# A fitted model's guesses for materials that may not exist (not simulated directly)

With ML-r2SCAN meta-GGA, we obtain for non-crystalline Si24.9B4P3.4Y1.3O66.3 (remark: a learned potential made the glass) a zero-frequency dielectric constant of 4.16.

With ML-r2SCAN meta-GGA, we obtain for non-crystalline germanium-antimony-tellurium-sulfur (6 at.% Ge, 39 at.% Sb, 7 at.% Te and 48 at.% S) (remark: a learned potential made the glass) a zero-frequency dielectric constant of 21.8.

Calculations on non-crystalline Si:H (68 at.% Si and 32 at.% H, 2.263 g/cm3) with ML-r2SCAN meta-GGA (remark: a learned potential made the glass) yield a zero-frequency dielectric constant of 14.0.

Calculations on non-crystalline zinc-antimony-selenium (64 at.% Zn, 31 at.% Sb and 5 at.% Se) with ML-r2SCAN meta-GGA (remark: a learned potential made the glass) yield a zero-frequency dielectric constant of 24.0.

Calculations on non-crystalline gallium-germanium-sulfur (85 at.% Ga, 9 at.% Ge and 6 at.% S) with ML-r2SCAN meta-GGA (remark: a learned potential made the glass) yield a zero-frequency dielectric constant of 19.9.

With ML-r2SCAN meta-GGA, we obtain for non-crystalline Ta23.8Ti5.6O70.6 (remark: a learned potential made the glass) a zero-frequency dielectric constant of 20.7.

With ML-r2SCAN meta-GGA, we obtain for amorphous Zn72Sn15Ni13 oxide (remark: a learned potential made the glass) a zero-frequency dielectric constant of 13.5.

Calculations on non-crystalline Zn28.3In6.7W6.7O58.3 with ML-r2SCAN meta-GGA (remark: a learned potential made the glass) yield a zero-frequency dielectric constant of 15.0.

With ML-r2SCAN meta-GGA, we obtain for non-crystalline germanium-arsenic-tellurium-selenium (35 at.% Ge, 35 at.% As, 7 at.% Te and 23 at.% Se) (remark: a learned potential made the glass) a zero-frequency dielectric constant of 18.6.

Calculations on non-crystalline lanthanum-carbon-nitrogen-hydrogen (58 at.% La, 6 at.% C, 29 at.% N and 7 at.% H, 2.951 g/cm3) with ML-r2SCAN meta-GGA (remark: a learned potential made the glass) yield a zero-frequency dielectric constant of 18.5.

Calculations on amorphous Sn69Ga17Mg14 oxide with ML-r2SCAN meta-GGA (remark: a learned potential made the glass) yield a zero-frequency dielectric constant of 13.8.

Calculations on non-crystalline tin-gallium-selenium (30 at.% Sn, 22 at.% Ga and 48 at.% Se) with ML-r2SCAN meta-GGA (remark: a learned potential made the glass) yield a zero-frequency dielectric constant of 22.9.

Calculations on non-crystalline silicon-arsenic-sulfur (52 at.% Si, 22 at.% As and 26 at.% S) with ML-r2SCAN meta-GGA (remark: a learned potential made the glass) yield a zero-frequency dielectric constant of 10.1.

Calculations on non-crystalline Nb24.8Ti4.4O70.8 with ML-r2SCAN meta-GGA (remark: a learned potential made the glass) yield a zero-frequency dielectric constant of 25.4.

With ML-r2SCAN meta-GGA, we obtain for non-crystalline arsenic-tellurium-selenium (22 at.% As, 50 at.% Te and 28 at.% Se) (remark: a learned potential made the glass) a zero-frequency dielectric constant of 23.1.

Calculations on non-crystalline Ta26.9Y2.3O70.8 with ML-r2SCAN meta-GGA (remark: a learned potential made the glass) yield a zero-frequency dielectric constant of 19.0.